Output of a DFT surrogate for real and hypothetical materials (not first-principles results).

ML-r2SCAN run on MgZrCuZn (F-43m) finished: resistivity times mean free path = 13.4 ×10⁻¹⁶ Ω m²
ML-r2SCAN run on Sr3Li3Zn4Au23 (P4/mmm) finished: width of hyperbolic range = 0.000 eV
ML-r2SCAN run on ZrCo15Ge10C3 (P63/mcm) finished: spin polarisation at Fermi level = 11 %
ML-r2SCAN+rVV10 and r2SCAN run on HgZn2S3 (Cc) finished: elastic constant (C13) = 49 GPa